All values below are estimates from a machine-learned model of what the named method would give, not calculations or measurements. Some random noise has been added.

The short answer is that the ML-estimated r²SCAN interface segregation energy (referenced to the dopant inside the semiconductor, negative if the best interface site attracts it) for one Se atom in place of a host Si atom sitting between the YGa2 film and the Si(111) surface (remark: an idealized interface) is -2.1 eV.
The ML-estimated r²SCAN data give the work of separation (relaxed separated slabs minus the joined interface, per unit area, with the impurity on its preferred side) for an overlayer of Ru(0001) on litharge-structured PbO(001) with 1.3e15 atoms/cm² of F at the buried interface (remark: not checked against measurements) as 0.8 J m-2.
Based on ML-estimated HSE06, the pairing energy for neutral defects (positive if bound) for a C_{Si}-Mo_{Si} pair in diamond cubic silicon is estimated at 1.11 eV.
What does ML-estimated r²SCAN+rVV10 give for the relaxed interfacial work of separation of the CuPd(110)/X1 oxyorthosilicate-structured La2SiO5(-101) interface with 2.8 atoms of Mn per square nanometre (remark: this method failed a lab check: a work of adhesion's change between two substrates)? 1.3 J m-2.
